Compound; Symmetry; Case; Method; Result
Ni₅Eu; P6/mmm; (101̄0) face; ML-r²SCAN; adsorption energy of CO by r2SCAN -2.39 eV
SrCr4C4; I4/m; (100) surface; ML-RPBE; adsorption energy of H by RPBE -0.56 eV
Zn₅Au₂Ag; I4/mmm; (001) face; ML-RPBE; adsorption energy of H by RPBE 0.36 eV
Ta6Mn2ZnMo3; Immm; (011) surface; ML-r²SCAN; adsorption energy of OH by r2SCAN -2.03 eV
BiZrCd; P4/nmm; (001) face; ML-BEEF-vdW, on RPBE's structures; adsorption energy of H by BEEF-vdW 0.33 eV
PtB (platinum monoboride); R3̄m; (0001) face; ML-RPBE; adsorption energy of OOH by RPBE 3.19 eV
TaNbB4; Immm; (101) surface; an ML model of the study of adsorption in HSE06+D4 (starting from r2SCAN's structures); adsorption energy of H by HSE06+D4 -0.58 eV
CoTl₃Nb₂Se₄O₄; P3̄m1; (0001) face; an ML model of the study of adsorption in HSE06 (starting from r2SCAN's structures); adsorption energy of NH3 by HSE06 -0.47 eV